Surrogate-model predictions

estimated r2SCAN+rVV10 gives Zr(0001) on a Sn-terminated CaSnO₃(010) substrate (remark: this method failed a lab check: a work of adhesion's change between two substrates) a work of separation W_sep of 5.12 J/m2.
estimated r2SCAN+rVV10 predicts that TiTc(100)/TiO₂(100) [P4₂/mnm] (remark: this method failed a lab check: work of separation) has a work of separation W_sep of 2.41 J/m2.
estimated r2SCAN+rVV10 predicts that TaB₂(0001)/NiMnSb(100) has a work of separation W_sep of 3.96 J/m2.
estimated r2SCAN+rVV10 predicts that AuSn(0001)/Ba₄Sb₂O(001) (remark: this method failed a lab check: work of separation) has a work of separation W_sep of 1.45 J/m2.
estimated r2SCAN+rVV10 gives YSi(001)/TaAs₂(10-1) a work of separation W_sep of 1.46 J/m2.
estimated r2SCAN+rVV10 gives PdHg(101)/PbTi₃O₇(001) (remark: this method failed a lab check: work of separation) a work of separation W_sep of 0.68 J/m2.
estimated r2SCAN+rVV10 gives Al(111) on an Al-terminated V₂AlC(0001) substrate (remark: this method has passed no lab check, and failed one on pairs that react) a work of separation W_sep of 2.26 J/m2.
estimated r2SCAN+rVV10 gives Ti₃InN(100)/CuCrO₂(01-12) (remark: this method failed a lab check: work of separation) a work of separation W_sep of 2.67 J/m2.
estimated r2SCAN+rVV10 gives PtTe(0001)/MgI₂(01-11) (remark: this method failed a lab check: work of separation) a work of separation W_sep of 0.25 J/m2.
estimated r2SCAN+rVV10 predicts that P63/m Nb3S4(10-10) on Fm-3m Ar(111) (remark: this method failed a lab check: work of separation) has a work of separation W_sep of 0.19 J/m2.
estimated r2SCAN+rVV10 gives Pm-3n V3Sb(111) on Pm-3n Mo3Ge(111) a work of separation W_sep of 5.63 J/m2.
estimated r2SCAN+rVV10 gives Pm-3n W(110) on Ia-3 AgSbF6(110) (remark: this method failed a lab check: work of separation) a work of separation W_sep of 3.32 J/m2.